Learned estimates of DFT results (not first-principles results).

P4TaZr (space group Amm2) | ML-r2SCAN | states at the Fermi level 0.29 per eV per atom
MoNi6Rh (space group Fmmm) | ML-r2SCAN | states at the Fermi level 1.0 per eV per atom
Cr3MnSn4 (space group Pm) | ML-r2SCAN | states at the Fermi level 0.43 per eV per atom
Hf3Mg (space group Immm) | ML-r2SCAN | states at the Fermi level 0.66 per eV per atom
CoIrNbZn (space group I-4m2) | ML-r2SCAN | states at the Fermi level 0.34 per eV per atom
InMgO3Sr7Zn6 (space group P3m1) | ML-r2SCAN | states at the Fermi level 0.36 per eV per atom
Cu3PtSc2Sn8Zn6 (space group Amm2) | ML-r2SCAN | states at the Fermi level 0.33 per eV per atom
LaZn3 (space group R-3m) | ML-r2SCAN | states at the Fermi level 0.56 per eV per atom
Cu8Ir3O16Pb (space group P6/mmm) | ML-r2SCAN | states at the Fermi level 0.25 per eV per atom
Bi3KPdPuSe6Sn3 (space group R3m) | ML-r2SCAN+rVV10 | states at the Fermi level 0.29 per eV per atom
AlFe4In8Zn3 (space group Im-3m) | ML-r2SCAN | states at the Fermi level 0.41 per eV per atom
Ti2Ni5Pt (space group Pbam) | ML-r2SCAN | states at the Fermi level 0.17 per eV per atom
B2Ir2Zn (space group I4/mmm) | ML-r2SCAN | states at the Fermi level 0.13 per eV per atom
Nb2SiSb2 (space group R-3m) | ML-r2SCAN+rVV10 | states at the Fermi level 0.39 per eV per atom
Sc5NbFe6 (space group Immm) | ML-r2SCAN | states at the Fermi level 1.0 per eV per atom
FeGeRhSc (space group F-43m) | ML-r2SCAN | states at the Fermi level 0.10 per eV per atom
Mg3FeAl9Ge5 (space group P-62m) | ML-r2SCAN | states at the Fermi level 0.19 per eV per atom
AlCo4Ti6Zn (space group P4mm) | ML-r2SCAN | states at the Fermi level 0.51 per eV per atom
Sc8Ti6CoSn2 (space group P2221) | ML-r2SCAN | states at the Fermi level 0.8 per eV per atom
Ir7Ge3 (space group C2/m) | ML-r2SCAN | states at the Fermi level 0.41 per eV per atom
Cd3Ga5Ni6 (space group Pmmn) | ML-r2SCAN | states at the Fermi level 0.41 per eV per atom
CrMn2Ti (space group P4/mmm) | ML-r2SCAN | states at the Fermi level 0.7 per eV per atom
Co4Ge7Zr4 (space group Fm-3m) | ML-r2SCAN | states at the Fermi level 0.42 per eV per atom
PtSb (space group Cmcm) | ML-r2SCAN | states at the Fermi level 0.44 per eV per atom